Estimated by a model fitted to DFT

| formula | functional | remark | result |
|---|---|---|---|
| interface between Mg(0001) and CdF$_2$(111) | ML-estimated r2SCAN+rVV10 | this method failed a lab check: a work of adhesion's change between two substrates | work of separation (WoS) 1.69 J m-2 |
| film of Hf$_3$AlN(010) on ZnCl$_2$(010) | ML-estimated r2SCAN+rVV10 | this method failed a lab check: work of separation | work of interfacial separation 2.08 J m-2 |